interface of CdTe$_{0.9375}$Se$_{0.0625}$ with Cd$_{0.0625}$Mg$_{0.9375}$Se$_{0.375}$Te$_{0.625}$, coherently strained to (001)-oriented CdTe by ML-HSE06+SOC (remark: this method failed a lab check) -> hole barrier from the first layer into the second 0.6 eV
Al0.8125Ga0.1875N/In0.25Al0.75N on Al0.3125Ga0.6875N(10−10) by ML-HSE06+SOC (remark: this method failed a lab check) -> hole barrier from the first layer into the second -0.4 eV
interface of In$_{0.25}$Ga$_{0.75}$As$_{0.1875}$Sb$_{0.8125}$ with InAs$_{0.25}$P$_{0.5}$Sb$_{0.25}$, coherently strained to (001)-oriented GaSb by ML-HSE06+SOC (remark: this method failed a lab check) -> hole barrier from the first layer into the second 0.4 eV
interface of In$_{0.0625}$Ga$_{0.9375}$As$_{0.5625}$Sb$_{0.4375}$ with Al$_{0.5625}$Ga$_{0.4375}$As$_{0.4375}$Sb$_{0.5625}$, coherently strained to (001)-oriented InP by ML-HSE06+SOC (remark: this method failed a lab check) -> hole barrier from the first layer into the second 0.2 eV
interface of Ga$_{0.9375}$Al$_{0.0625}$As with Ge, coherently strained to (001)-oriented GaAs by ML-HSE06+SOC (remark: this method failed a lab check) -> hole barrier from the first layer into the second -0.6 eV
interface of Al$_{0.8125}$In$_{0.1875}$As with Al$_{0.1875}$In$_{0.8125}$As, coherently strained to (001)-oriented AlAs$_{0.375}$Sb$_{0.625}$ by ML-HSE06+SOC (remark: this method failed a lab check) -> hole barrier from the first layer into the second -0.2 eV
interface of In$_{0.8125}$Al$_{0.1875}$As$_{0.875}$Sb$_{0.125}$ with In$_{0.625}$Ga$_{0.375}$As$_{0.625}$Sb$_{0.375}$, coherently strained to (001)-oriented GaSb by ML-HSE06+SOC (remark: this method failed a lab check) -> hole barrier from the first layer into the second -0.3 eV
interface of Cd$_{0.5}$Zn$_{0.5}$S with Si, coherently strained to (110)-oriented GaAs by ML-HSE06+SOC (remark: this method failed a lab check) -> hole barrier from the first layer into the second -1.5 eV
interface of GaP with Ga$_{0.5}$In$_{0.5}$Sb, coherently strained to (001)-oriented InP by ML-HSE06+SOC (remark: this method failed a lab check) -> hole barrier from the first layer into the second -1.0 eV
interface of GaAs$_{0.6875}$P$_{0.25}$Sb$_{0.0625}$ with Zn$_{0.9375}$Hg$_{0.0625}$Se, coherently strained to (001)-oriented GaAs by ML-HSE06+SOC (remark: this method failed a lab check) -> hole barrier from the first layer into the second 0.8 eV
interface of Cd$_{0.1875}$Zn$_{0.8125}$S with Ga$_{0.875}$Al$_{0.125}$Sb, coherently strained to (001)-oriented Zn$_{0.4375}$Mg$_{0.5625}$S by ML-HSE06+SOC (remark: this method failed a lab check) -> hole barrier from the first layer into the second -2.5 eV
interface of Cd$_{0.6875}$Zn$_{0.3125}$Se with Cd$_{0.9375}$Hg$_{0.0625}$Se, coherently strained to (001)-oriented InP by ML-HSE06+SOC (remark: this method failed a lab check) -> hole barrier from the first layer into the second -0.1 eV
interface of In$_{0.4375}$Al$_{0.375}$Ga$_{0.1875}$P with MgS, coherently strained to (001)-oriented GaAs$_{0.9375}$Sb$_{0.0625}$ by ML-HSE06+SOC (remark: this method failed a lab check) -> hole barrier from the first layer into the second 2.0 eV
interface of Zn$_{0.3125}$Mg$_{0.6875}$S$_{0.0625}$Se$_{0.9375}$ with In$_{0.8125}$Ga$_{0.1875}$As$_{0.1875}$P$_{0.8125}$, coherently strained to (001)-oriented InP by ML-HSE06+SOC (remark: this method failed a lab check) -> hole barrier from the first layer into the second -1.1 eV
interface of AlP with AlP$_{0.5}$As$_{0.5}$, coherently strained to (110)-oriented AlAs by ML-HSE06+SOC (remark: this method failed a lab check) -> hole barrier from the first layer into the second -0.2 eV
interface of AlP with Al$_{0.4375}$Ga$_{0.5625}$As$_{0.1875}$P$_{0.8125}$, coherently strained to (001)-oriented GaP by ML-HSE06+SOC (remark: this method failed a lab check) -> hole barrier from the first layer into the second -0.5 eV
interface of Si$_{0.5625}$Ge$_{0.34375}$Sn$_{0.09375}$ with Ge$_{0.28125}$Si$_{0.71875}$, coherently strained to (001)-oriented Si$_{0.75}$Ge$_{0.25}$ by ML-HSE06+SOC (remark: this method failed a lab check) -> hole barrier from the first layer into the second 0.4 eV
interface of Ga$_{0.9375}$In$_{0.0625}$As with Al$_{0.125}$Ga$_{0.875}$P$_{0.5}$Sb$_{0.5}$, coherently strained to (001)-oriented GaAs$_{0.875}$Sb$_{0.125}$ by ML-HSE06+SOC (remark: this method failed a lab check) -> hole barrier from the first layer into the second -0.3 eV
interface of Zn$_{0.875}$Mg$_{0.125}$S$_{0.6875}$Se$_{0.25}$Te$_{0.0625}$ with Cd$_{0.875}$Hg$_{0.125}$S, coherently strained to (110)-oriented InP by ML-HSE06+SOC (remark: this method failed a lab check) -> hole barrier from the first layer into the second 0.5 eV
interface of In$_{0.0625}$Al$_{0.875}$Ga$_{0.0625}$Sb with AlSb$_{0.625}$As$_{0.375}$, coherently strained to (001)-oriented GaSb by ML-HSE06+SOC (remark: this method failed a lab check) -> hole barrier from the first layer into the second 0.2 eV
In0.25Ga0.75As0.6875Sb0.3125/In0.125Ga0.875As0.625Sb0.375 on In0.625Al0.375As(001) by ML-HSE06+SOC (remark: this method failed a lab check) -> hole barrier from the first layer into the second 0.0 eV
interface of GaP$_{0.0625}$As$_{0.9375}$ with AlSb$_{0.375}$As$_{0.625}$, coherently strained to (001)-oriented GaAs by ML-HSE06+SOC (remark: this method failed a lab check) -> hole barrier from the first layer into the second -0.2 eV
interface of InP with Zn$_{0.875}$Mg$_{0.125}$S$_{0.125}$Se$_{0.875}$, coherently strained to (001)-oriented InP by ML-HSE06+SOC (remark: this method failed a lab check) -> hole barrier from the first layer into the second 0.4 eV
In0.6875Al0.125Ga0.1875As0.5Sb0.5/Al0.125Ga0.875Sb on InAs0.75P0.25(001) by ML-HSE06+SOC (remark: this method failed a lab check) -> hole barrier from the first layer into the second -0.2 eV